Formula; Space group; Method; Spin-orbit-induced spin splitting in the valence band [meV]
SrScZnGeF11; P2_1, No. 4; ML-r2SCAN+SOC; 0.11
SrAsF5; P-1, No. 2; ML-r2SCAN+SOC; 0.00
Rb2AgGaF6; Fm-3m, No. 225; ML-r2SCAN+SOC; 0.00
C8H6AgF6N4P; Fdd2, No. 43; ML-r2SCAN+SOC; 0.17
C8H14MgO12; P-1, No. 2; ML-r2SCAN+SOC; 0.00
AsSe2; P2_1, No. 4; ML-r2SCAN+SOC; 16.84
Si14H12F12I2N2; P-1, No. 2; ML-r2SCAN+SOC; 0.00
Sr7AlAgSe3S5; P-1, No. 2; ML-r2SCAN+SOC; 0.00
NaLiSe5; Cm, No. 8; ML-r2SCAN+SOC; 2.30
Ca2NiRhF6; P2_1/c, No. 14; ML-r2SCAN+SOC; 0.00
LaHBrI; R3m, No. 160; ML-r2SCAN+SOC; 61.38
Cs21BiIBr9O7; P1, No. 1; ML-r2SCAN+SOC; 1.98
AgKSc2O4; C2/m; ML-r2SCAN+SOC; 0.00
Th3Cd2H6Br4F6; Pmm2, No. 25; ML-r2SCAN+SOC; 9.06
SrS2F10; C2/c, No. 15; ML-r2SCAN+SOC; 0.00
Ge8H6ClN3O; P-1; ML-r2SCAN+SOC; 0.00
Ni4B6O12S; I-43m; ML-r2SCAN+SOC; 0.00
KSb4F13; I4/m; ML-r2SCAN+SOC; 0.00
Ca5PbAuS2Cl13; P2_1/c, No. 14; ML-r2SCAN+SOC; 0.00
Tl3AgCr4O14; C2/c, No. 15; ML-r2SCAN+SOC; 0.00
ZrMoO4; P2/c, No. 13; ML-r2SCAN+SOC; 0.00
CsNa3K2I6; C2/m, No. 12; ML-r2SCAN+SOC; 0.00
ZnPtSO6; P-31c, No. 163; ML-r2SCAN+SOC; 0.00
C5H4KNO3S; P-1, No. 2; ML-r2SCAN+SOC; 0.00
Li3Sr2TaP4; Pnnm; ML-r2SCAN+SOC; 0.00
MgFe3Ag3Se3O4; P-1, No. 2; ML-r2SCAN+SOC; 0.00
ordered In0.25Al0.75P; P-43m, No. 215; ML-r2SCAN+SOC; 0.04
Ca2Sn3O8; C2/m; ML-r2SCAN+SOC; 0.00
CsCuH5Br; P1, No. 1; ML-r2SCAN+SOC; 5.64
Na2La2PtO6; C2, No. 5; ML-r2SCAN+SOC; 32.08
RbLiPtCl6; P312, No. 149; ML-r2SCAN+SOC; 53.45
BeCaF4; P2_1/m, No. 11; ML-r2SCAN+SOC; 0.00